## film of amorphous Nd2O3 on single-layer WSe2
ML-r2SCAN with hybrid band edges results
remark: a learned potential made the glass; this method failed a lab check; 4f levels left out
conduction-band offset ΔE_c (Nd2O3 relative to WSe2): 2.74 eV

## film of amorphous TbO1.29N0.14 on GaN
ML-r2SCAN with hybrid band edges results
remark: a learned potential made the glass; this method failed a lab check; 4f levels left out
conduction-band offset ΔE_c (Tb1O1.29N0.14 relative to GaN): 1.18 eV

## film of amorphous Ti0.8Al0.2O1.9 on 4H-SiC
ML-r2SCAN with hybrid band edges results
remark: a learned potential made the glass; this method failed a lab check
conduction-band offset ΔE_c (Ti0.8Al0.2O1.9 relative to 4H-SiC): -0.31 eV

## film of amorphous Ga0.7Y0.3O1.29N0.14 on GaN
ML-r2SCAN with hybrid band edges results
remark: a learned potential made the glass; this method failed a lab check
conduction-band offset ΔE_c (Ga0.7Y0.3O1.29N0.14 relative to GaN): 0.68 eV

## film of amorphous Hf0.6In0.4O1.1N0.47 on InAs
ML-r2SCAN with hybrid band edges results
remark: a learned potential made the glass; this method failed a lab check
conduction-band offset ΔE_c (Hf0.6In0.4O1.1N0.47 relative to InAs): 1.65 eV

## film of amorphous Zr0.8Sc0.2O1.9 on GaAs
ML-r2SCAN with hybrid band edges results
remark: a learned potential made the glass; this method failed a lab check
conduction-band offset ΔE_c (Zr0.8Sc0.2O1.9 relative to GaAs): 1.60 eV

## amorphous Lu0.6Si0.4O1.7 on GaN
ML-r2SCAN with hybrid band edges results
remark: a learned potential made the glass; this method failed a lab check
conduction-band offset ΔE_c (Lu0.6Si0.4O1.7 relative to GaN): 2.52 eV

## film of amorphous SiO1.71P0.19 on 4H-SiC
ML-r2SCAN with hybrid band edges results
remark: a learned potential made the glass; this method failed a lab check
conduction-band offset ΔE_c (Si1O1.71P0.19 relative to 4H-SiC): 3.38 eV

## film of amorphous CaZrO3 on Ge
ML-r2SCAN with hybrid band edges results
remark: a learned potential made the glass; this method failed a lab check
conduction-band offset ΔE_c (CaZrO3 relative to Ge): 2.59 eV

## film of amorphous Lu0.9Si0.1O1.55 on GaN
ML-r2SCAN with hybrid band edges results
remark: a learned potential made the glass; this method failed a lab check
conduction-band offset ΔE_c (Lu0.9Si0.1O1.55 relative to GaN): 1.65 eV

## amorphous Sn1O0.86N0.1 on Ge
ML-r2SCAN with hybrid band edges results
remark: a learned potential made the glass; this method failed a lab check
conduction-band offset ΔE_c (Sn1O0.86N0.1 relative to Ge): 0.62 eV

## film of amorphous Nb0.9Zr0.1O2.45 on 4H-SiC
ML-r2SCAN with hybrid band edges results
remark: a learned potential made the glass; this method failed a lab check
conduction-band offset ΔE_c (Nb0.9Zr0.1O2.45 relative to 4H-SiC): -0.18 eV